Predictions of a model fitted to DFT for possibly hypothetical materials (not calculations)

According to ML-r2SCAN+rVV10 with HSE06 band edges, Pnma SrGd2O4(001) on Pn-3m SiC2N4(110) (remark: 4f levels left out) has a valence offset (film less substrate) of 0.3 eV.
At the ML-DFT (r2SCAN) level, MgSnO₄H₂ [#12] shows a shear modulus of 46 GPa.
At the ML-DFT (r2SCAN) level, a (1 2 1̄)-oriented surface of GeMg₁₆Cd₇Np₈Se₁₆ [#6] shows a surface energy of 0.6 J/m².
At the ML-DFT (PBEsol) level, Au₇Co₂Mg₃ [#15] shows a resistivity at 300 K of 20 μΩ cm.
According to ML-DFT (r2SCAN), CdMg₃ThTe₆ [#2] has a bulk modulus of 34 GPa.
At the ML-r2SCAN+rVV10 level, amorphous Si₂₀.₆Ca₁₉O₆₀.₃ (remark: a learned potential made the glass) shows a density of 2.8 g/cm³.
According to ML-DFT (r2SCAN), amorphous Zr₁₄Ga₇.₅In₇.₉Sn₆.₅O₆₄.₁ (remark: a learned potential made the glass) has a static dielectric constant of 17.
At the ML-DFT (r2SCAN) level, a neutral platinum-site vacancy in Pt₂MoZn [#12] (Pt-rich) shows a defect formation energy of 2.2 eV.
At the ML-DFT (r2SCAN) level, the Al(Rh) alloy at 550 K shows a free energy of segregation to grain boundaries of -0.5 eV.
At the ML-r2SCAN+U level, Cu₄ZrHfO₈ [#134] shows a shear modulus of 64 GPa.
According to ML-hybrid DFT (HSE06), Ca5As2Te2 [R-3m] has a predicted band gap of 1.9 eV.
At the ML-DFT (r2SCAN) level, CaB₂H₈ [#70] shows a hole mass of 1.5 m_e.
At the ML-DFT (r2SCAN) level, V₂TiRbKS₆ [#2] shows a hole mass of 3 m_e.
At the ML-DFT (r2SCAN) level, BiDyCl₆O₂₄ [#176] shows a hole mass of 16 m_e.
At the ML-hybrid DFT (HSE06) level, Pb₁₆ZnCa₁₅O₄₈ [#121] shows a predicted band gap of 2.1 eV.
At the ML-DFT (r2SCAN) level, a neutral magnesium-site vacancy in AlMg₂AgSe₄ [#121] (Mg-rich) shows a defect formation energy of 5.2 eV.
At the ML-DFT (r2SCAN) level, Al₂Zn₂Ag₅ [#2] shows a predicted band gap of 0.0 eV.
At the ML-r2SCAN+rVV10 with HSE06 band edges level, rhombohedral RbLaO₂(101̄1) on top of Ag₅SbTe₄(110) [Cmc2₁] shows a valence offset (film less substrate) of -1.4 eV.
According to ML-r2SCAN+rVV10 with HSE06 band edges, fcc Th(100)/cubic Gd₃Ga₅O₁₂(110) (remark: this method failed a lab check; 4f levels left out) has an electron barrier of 0.8 eV.
At the ML-DFT (r2SCAN) level, the Ag(Zr) alloy at 600 K shows a free energy of segregation to grain boundaries of -0.1 eV.
According to ML-r2SCAN with HSE06 band edges, P on Al's site in InAlP2 [R3m] (remark: further charges may be stable) has a transition level above valence band (+1/0) of 1.1 eV.
At the ML-DFT (r2SCAN) level, AlMg₂Se₄ [#12] shows an energy of formation of -1.1 eV per atom.
According to ML-DFT (r2SCAN), a neutral molybdenum-site vacancy in Al₄Mo₃Ti₉ [#123] (Mo-rich) has a defect formation energy of 2.4 eV.
At the ML model of the study of a defect (r2SCAN+rVV10, against HSE06's band edges) level, a strontium-site vacancy in Sr₃GeO [#62] (remark: further charges may be stable) shows a defect's formation energy in mid-gap, under the growth that favours it of 1.0 eV.